YAuSi2 (space group Cmcm)
functional: ML-r2SCAN meta-GGA
interband contribution to ε2 at 0.5 eV: 58

SrPtNb2Ga (space group Imm2)
functional: ML-r2SCAN meta-GGA
interband contribution to ε2 at 0.5 eV: 46

Ca5La2Al2In4Pt3 (space group P6/mmm)
functional: ML-r2SCAN meta-GGA
interband contribution to ε2 at 0.5 eV: 55

ScTiGe2 (space group Amm2)
functional: ML-r2SCAN meta-GGA
interband contribution to ε2 at 0.5 eV: 39.1

Ti4Nb4Ir (space group Fmmm)
functional: ML-r2SCAN meta-GGA
interband contribution to ε2 at 0.5 eV: 129

Sc6SiP2Se3 (space group C2/m)
functional: ML-r2SCAN meta-GGA
interband contribution to ε2 at 0.5 eV: 3.14

Mn4Ni7Sn6 (space group Im-3m)
functional: ML-r2SCAN meta-GGA
interband contribution to ε2 at 0.5 eV: 70

Y2MgIn9 (space group P4/mmm)
functional: ML-r2SCAN meta-GGA
interband contribution to ε2 at 0.5 eV: 118

Y2RhAl3 (space group P63/mmc)
functional: ML-r2SCAN meta-GGA
interband contribution to ε2 at 0.5 eV: 48

MnGe2SbSe2 (space group P2_1/m)
functional: ML-r2SCAN+rVV10
interband contribution to ε2 at 0.5 eV: 17.4

Y2Hf2CoCu3 (space group Pm)
functional: ML-r2SCAN meta-GGA
interband contribution to ε2 at 0.5 eV: 77

TlCu2AgTe2PtS2 (space group P-3m1)
functional: ML-r2SCAN+rVV10
interband contribution to ε2 at 0.5 eV: 14.1